According to ML-r2SCAN+rVV10, Nd2Al4Bi5As (space group P4mm) has a heat of formation of -0.4 eV per atom.

At the ML-r2SCAN with hybrid band edges level, Hf0.9B0.1Te1.42N0.35 deposited on Si (remark: a learned potential made the glass; this method failed a lab check) shows a ΔE_c (Hf0.9B0.1Te1.42N0.35 relative to Si) of 1.1 eV.

According to ML-DFT-r2SCAN, CuLiF6 (space group R-3) has a bulk elastic modulus of 32 GPa.

According to ML-DFT-r2SCAN, amorphous Si0.1B0.3C0.44N0.16 (2.921 g/cc) (remark: a learned potential made the glass) has a low-frequency dielectric constant of 12.

According to ML-r2SCAN+rVV10, amorphous La0.58Nb0.17Ti0.15Bi0.1O1.745 (remark: a learned potential made the glass) has a Young's modulus (Y) of 80 GPa.

According to ML-r2SCAN+rVV10 with HSE06 band edges, the 1L-h-BN/Co(0001) interface (remark: this method failed a lab check) has a Schottky barrier to the conduction band of 2.1 eV.

According to ML-DFT-r2SCAN, LaYRu8O12 (space group P3c1) (remark: without LO-TO splitting) has a highest-frequency Γ mode without LO–TO splitting of 663 cm-1.

According to ML-DFT-r2SCAN, Ca3Ga3Ge2Br3O10 (space group R-3) has an effective mass of electrons of 0.4 mₑ.

According to an ML model of the study of adsorption in HSE06+D4 (starting from r2SCAN+rVV10's structures), ordered Si0.75Sn0.25Te (211) (space group Pm-3m) has a HSE06-D4 E_ad of O of -0.2 eV.

At the ML-r2SCAN+rVV10 with HSE06 band edges level, PdSb2(100) deposited on K2MgH4(001), lattice match 2 (remark: this method failed a lab check) shows a Schottky barrier to the conduction band of 3.6 eV.

According to ML-r2SCAN with hybrid band edges, TaO1.82N0.45 deposited on 3C-SiC (remark: a learned potential made the glass; this method failed a lab check) has a ΔE_c (Ta1O1.82N0.45 relative to 3C-SiC) of 0.9 eV.

According to ML-r2SCAN+rVV10, the Co2MnSi(111)/ZrCl2(0001) interface (remark: this method failed a lab check) has a separation work of 0.6 J m⁻².

According to ML-DFT-r2SCAN, an Er2Pt/AlN(000-1) Schottky junction has a specific interfacial energy of 1.3 J m⁻².

According to ML-DFT-r2SCAN, a SiRu gate electrode on Al2O3 (remark: a learned potential made the glass) has an unrelaxed work of adhesion of 1.2 J m⁻².

At the ML-DFT-r2SCAN level, the (10-12) surface of Zn5In2Cu3Rh5Au5 (space group P3m1) shows an electron work function of 4.7 eV.

At the ML-r2SCAN+rVV10 level, Cs2(SH)Cl (space group P4/nmm) shows a bulk elastic modulus of 16 GPa.

According to ML-DFT-PBEsol, the (02-21) surface of Zr2AsTe2 (space group R-3m) has a surface energy per unit area of 0.5 J m⁻².

According to ML-DFT-r2SCAN, Sr6CaSn(AlO3)6 (space group R-3) (remark: without LO-TO splitting) has a highest-frequency Γ mode without LO–TO splitting of 921 cm-1.

At the ML-r2SCAN with hybrid band edges level, amorphous Mg0.9Ti0.1O1.1 on 4H-SiC (remark: a learned potential made the glass; this method failed a lab check) shows a ΔE_c (Mg0.9Ti0.1O1.1 relative to 4H-SiC) of 0.1 eV.

According to ML-DFT-HSE06, Ca3SiO4Cl2 (space group P21/c) has a high-frequency dielectric constant of 2.8.

According to ML-DFT-HSE06, amorphous Si0.68Mg0.27Sc0.05OxNy (N/(N+O) = 0.16) (remark: a learned potential made the glass) has a predicted electronic gap counting tail states of 4.7 eV.

At the ML-r2SCAN+rVV10 level, C8H6AgF6N4Ir (space group Fdd2) shows an effective mass of electrons of 6 mₑ.

At the ML-r2SCAN+rVV10 level, the Nb5Si3(110)/SnO2(100) interface, lattice match 2 (remark: this method failed a lab check) shows a separation work of 3.9 J m⁻².

At the ML-r2SCAN+rVV10 level, HfS2 (2L) (remark: this method failed a lab check) shows an interfacial work of separation of 0.27 J m⁻².

At the ML-DFT-r2SCAN level, Zr6PdAs2 (space group P-62m) shows a heat of formation of -0.8 eV per atom.

At the ML-r2SCAN+rVV10 level, amorphous Al0.71Hf0.15Y0.14O1.575 (remark: a learned potential made the glass) shows a mass density (ρ) of 4.7 g/cm³.

According to ML-r2SCAN with HSE06 band edges, nitrogen substituting for oxygen in ZnSc2O4 (space group Fd-3m) (remark: further charges may be stable) has a charge-state transition level (0/1-) referenced to the VBM of 2.1 eV.

At the ML-r2SCAN+D3 level, amorphous Ge23Sb77 (remark: a learned potential made the glass) shows a ΔE_form of 0.0 eV per atom.

According to ML-DFT-r2SCAN, a dilute solid solution of tin in La (space group P6_3/mmc) has a ΔH_sol (elemental solute reference) of -1.8 eV.

At the ML-DFT-r2SCAN level, a largely disordered Y3Pt gate electrode on Al2O3, with 2 O/nm² at the interface (remark: a learned potential made the glass; this method failed a lab check) shows a Φ_m,eff of 3.3 eV.

According to ML-DFT-r2SCAN, largely disordered VZr on amorphous HfSiO4 with 2 O/nm² between them (remark: a learned potential made the glass; this method failed a lab check) has a Φ_m,eff of 3.8 eV.

At the ML-r2SCAN+rVV10 level, amorphous Si58Ti27Li15 oxide (remark: a learned potential made the glass) shows a mass density (ρ) of 2.6 g/cm³.